Output of a DFT surrogate for known or invented materials (not simulated directly).

a-K0.57W0.06H0.37 (ρ = 1.976 g/cm³); ML-DFT-r2SCAN (remark: a learned potential made the glass); zero-frequency dielectric constant: 10.1